Approximate values from a learned model (not first-principles results).

According to ML-r2SCAN+rVV10, triclinic Bi2As4RuRhS12(0 1 -1) (space group P-1) (from the bulk band edges) has an ionisation energy of 5.20 eV. At the ML-r2SCAN meta-GGA level, orthorhombic CaCoSnO4(0 1 1) (space group Imma) (from the bulk band edges) shows an ionisation energy of 3.40 eV. At the ML-r2SCAN meta-GGA level, rhombohedral TlRuO3(0001) (space group R-3) (from the bulk band edges) shows an ionisation energy of 4.28 eV. According to ML-HSE06 hybrid DFT, orthorhombic Li8ThTe6(1 0 0) (space group P222_1) (from the bulk band edges) has an ionisation energy of 5.22 eV. According to ML-HSE06 hybrid DFT, monoclinic Ba3Sb2P4(1 0 -1) (space group P2_1) (from the bulk band edges) has an ionisation energy of 3.67 eV. At the ML-HSE06 hybrid DFT level, trigonal Ge2MoHN15(01-11) (space group P-3) (from the bulk band edges) shows an ionisation energy of 6.99 eV. According to ML-HSE06 hybrid DFT, monoclinic BaCaFeF7(0 1 0) (space group P2/c) (from the bulk band edges) has an ionisation energy of 9.49 eV. According to ML-r2SCAN+rVV10, the (001) surface of Cs5SiBiAs2 (space group P21/m) (from the bulk band edges) has an ionisation energy of 1.74 eV.